A machine-learned model estimated all of the following values to approximate the stated functional; they are not calculations or measurements. Some random noise has been added.

With exchange and correlation described by estimated DFT-HSE06, the pair binding energy for neutral defects (positive = bound) for Zn on Si's site next to interstitial Co in zinc-blende SiGe (F-43m, an ordered alloy) is about 1.5 eV.
We report the estimated DFT-HSE06 sequential binding energy (energy with which the preformed neutral cluster holds one further neutral interstitial) for the vacancy-centred C3V cluster in diamond-cubic Ge (Fd-3m) with gold at an interstitial site attached as 4.8 eV.
Estimated DFT-HSE06 puts the pair binding energy for neutral pair from neutral constituents (positive = bound) for a complex of an interstitial tungsten atom and an interstitial scandium atom in silicon-I at about 0.81 eV.
Based on estimated DFT-HSE06, the trap binding energy (last interstitial only, all species neutral, positive if trapped) for the defect in elemental silicon-I made by adding an interstitial nitrogen atom to a dopant-vacancy complex of composition Ga3V is estimated at 4.1 eV.
The table lists the estimated DFT-HSE06 E_bind (neutral defects, positive = bound) for the Li-Fe pair (Liᵢ–Feᵢ) in α-germanium as about 0.9 eV.
We report the estimated DFT-HSE06 complex binding energy (neutral defects, isolated defects minus complex) for a Nb–S defect pair (NbGe–SGe) in diamond-cubic Ge (Fd-3m) as 1.8 eV.
The predicted binding energy Eb (neutral pair from neutral constituents, positive = bound) for a complex of Na in an interstitial position and a substitutional La impurity in Ge, using estimated DFT-HSE06, is 1.7 eV.
Our estimated DFT-HSE06 estimate of the complex binding energy for neutral pair from neutral constituents (energy released on pairing) for a platinum interstitial paired with a niobium interstitial in zinc blende Si0.5Ge0.5 (modeled as an ordered alloy) is 1.3 eV.
At the estimated DFT-HSE06 level, the interstitial trapping energy (energy before capture minus energy after, neutral charge states throughout) for one scandium atom in an interstitial position attached to a complex of one vacancy and four As on adjoining lattice sites in elemental silicon (Si) is about 2.57 eV.
Here the interstitial trapping energy for the dopant-decorated vacancy Al4V in diamond cubic Si (Fd-3m) with an interstitial hafnium atom attached (remark: all defects neutral) is given by estimated DFT-HSE06 as 1.8 eV.
Checked the estimated DFT-HSE06 interstitial trapping energy (energy before capture minus energy after, neutral charge states throughout) for a single Se3V defect in silicon after capturing the tantalum interstitial and got 1.61 eV.
At the estimated DFT-HSE06 level, the binding energy of the added interstitial for the ruthenium interstitial held at a cluster of two Al substituted next to a vacancy in diamond-cubic Ge (remark: all defects neutral) is 3.09 eV.
For a vacancy decorated with four As on adjacent substitutional sites in diamond-cubic Ge (Fd-3m) with the chlorine interstitial attached, estimated DFT-HSE06 gives the interstitial binding energy (relative to the existing neutral cluster and a distant neutral interstitial, positive if bound) as 1.3 eV.
What does estimated DFT-HSE06 give for the incremental interstitial binding energy of a single iron interstitial attached to the vacancy-centred Mg4V cluster in diamond cubic Si (Fd-3m) (remark: all defects neutral)? 2.3 eV.
If estimated DFT-HSE06 is used for a substitutional Pt impurity next to a substitutional Si impurity (Pt_Ge–Si_Ge) in α-Ge, the resulting binding energy Eb for neutral defects (positive means attraction) is 0.5 eV.
Based on estimated DFT-HSE06, the complex binding energy (> 0 is attractive) for neutral pair from neutral constituents for a N substitutional adjacent to Ag in an interstitial position in elemental silicon is estimated at 1.61 eV.
Method: estimated DFT-HSE06; property: binding energy of the complex (positive if bound) for neutral defects; structure: a N atom occupying a Si lattice site next to an Au atom occupying a Ge lattice site (N_Si–Au_Ge) in zinc-blende SiGe (#216, an ordered alloy); value: 1.32 eV.
